These calculated values have been blurred a little, so none is exact

We ran approximate HSE06 on Na on Ca's site next to a vacancy of F in CaF2 [Fm-3m] and found that its binding energy (> 0 is attractive) for Na(Ca)^{-} + V(F)^{+} → (Na(Ca)–V(F))^{0} is 0.44 eV. We ran approximate HSE06 on a vacancy of Ga next to interstitial H in wurtzite GaN [P63mc] and found that its (0/-) acceptor level above the valence band is 1.35 eV. We ran approximate HSE06 on N on C's site next to interstitial F in 4H-SiC [P63mc] and found that its (2+/0) transition level above the valence band is 0.33 eV. When the (Al(Zn) + F(O)) complex in wurtzite zinc monoxide [P63mc] is calculated with approximate HSE06, the binding energy (> 0 is attractive) for Al(Zn)^{+} + F(O)^{+} → (Al(Zn)–F(O))^{2+} is -0.31 eV. We ran approximate HSE06 on interstitial Pt (Pt(i)) diffusion in orthorhombic disilicon dinitride oxide (neutral charge state) and found that its migration barrier height along [0 0 1] is 0.76 eV. When the (C(Si) + O(i)) complex in β-trisilicon tetranitride is calculated with approximate HSE06 (remark: C_Si–O_i(0) can rearrange into a lower defect; C_Si–O_i can rearrange into a lower defect), the binding energy (> 0 is attractive) for neutral pair from neutral constituents is 1.61 eV. When N on O's site next to Y on Ge's site in α-quartz GeO2 [P3121] is calculated with approximate HSE06 (remark: N_O–Y_Ge can rearrange into a lower defect; the host may rearrange around N_O–Y_Ge(+1)), the (+/0) donor level above the valence band is 2.93 eV. When W on In's site in InGaZnO4 [P2/m] (an ordered alloy) is calculated with approximate HSE06, the (2+/+) double donor level above the valence band is 2.38 eV.